Provenance: each value below was estimated by a machine-learned model emulating the named method, and none was calculated or measured. Some random noise has been added.

The short answer is that the ML-estimated r2SCAN minimum segregation energy (interface minus semiconductor interior, at the most favourable site) for F at an interstitial site at the interface of ZrGe2 on Ge(001) (remark: an idealized interface) is about -1.9 eV.
Next is Cu at an interstitial site at the interface of SiGe(001) with an overlayer of TaNi2 (remark: an idealized interface), where ML-estimated r2SCAN puts the segregation energy (energy change on moving the dopant from inside the semiconductor to its most stable interface site) at -1.6 eV.
ML-estimated r2SCAN puts the energy of segregation (dopant at the optimal interface site minus dopant in the semiconductor) for substitutional Sb on the Si site placed at the Tl-on-Si(001) interface (remark: an idealized interface) at -1.5 eV.
For an interface between Mo3Si (A15) and Ge(111) containing Sb on the Ge sublattice (remark: an idealized interface), we find the ML-estimated r2SCAN interface segregation energy (referenced to the dopant inside the semiconductor, negative if the best interface site attracts it) to be about -1.1 eV.
For the solute segregation energy (energy with the dopant at its preferred interface site less that with it in the semiconductor) of an interstitial Ni atom at the boundary between Si(001) and a film of Ca5Ge3 (remark: an idealized interface), ML-estimated r2SCAN yields about -0.7 eV.
For a system consisting of the S_Si substitutional defect located at the Si(001)/Ti boundary (remark: an idealized interface), the ML-estimated r2SCAN bulk-to-interface segregation energy is about -2.60 eV.
With exchange and correlation described by ML-estimated r2SCAN, the minimum segregation energy (interface minus semiconductor interior, at the most favourable site) for the Al interstitial at the Si(001) face beneath a layer of a-SiO1.22N0.52 (remark: an idealized interface; a learned potential made the glass) is -1.6 eV.
Modelling the Mo3Si (A15)/Si(111) interface with P at a site normally held by Si (remark: an idealized interface) with ML-estimated r2SCAN, one finds that the interface segregation energy is -0.7 eV.
The value we adopt for the ML-estimated r2SCAN interface segregation energy (referenced to the dopant inside the semiconductor, negative if the best interface site attracts it) of an interface between K and Si(111) containing the O_i defect (remark: an idealized interface) is about -0.7 eV.
If ML-estimated r2SCAN is used for the N_Si substitutional defect at an interface site in the CaSi (CrB type)/Si(110) stack (remark: an idealized interface), the resulting segregation energy per atom (most stable interface position minus a position inside the semiconductor) is about -2.3 eV.
As for interstitial O at the buried interface of EuSi2-covered Si(110) (remark: an idealized interface), the dopant segregation energy (positive if the dopant prefers the semiconductor interior to every interface site) with ML-estimated r2SCAN comes out at -2.81 eV.
Result for the Cl_i defect placed at the Cr-on-Si(111) interface (remark: an idealized interface), ML-estimated r2SCAN level, interface segregation energy: -2.96 eV.
The value we adopt for the ML-estimated r2SCAN dopant segregation energy (best interface site relative to the semiconductor interior, negative if the interface is preferred) of the Na interstitial at the buried interface of a-Al2Hf2O7-covered Si(001) (remark: an idealized interface; a learned potential made the glass) is -3.8 eV.
Turning to a single Pd interstitial at the interface of Ta on SiGe(110) (remark: an idealized interface), the ML-estimated r2SCAN solute segregation energy (energy with the dopant at its preferred interface site less that with it in the semiconductor) amounts to about -1.48 eV.
Estimated dopant segregation energy (positive if the dopant prefers the semiconductor interior to every interface site) for the N_i defect at the interface of Ge(110) with an overlayer of ZrSi2 (remark: an idealized interface) (ML-estimated r2SCAN): -3.1 eV.
Going by ML-estimated r2SCAN, the interface segregation energy for N at an interstitial site at the interface that Si(111) forms with Mg (hcp) (remark: an idealized interface) should be -2.8 eV.
In this work, the interface segregation energy (referenced to the dopant inside the semiconductor, negative if the best interface site attracts it) for an interface between Ni3Ge and Si(110) containing a single Sn atom replacing Si (remark: an idealized interface) at the ML-estimated r2SCAN level is -0.62 eV.
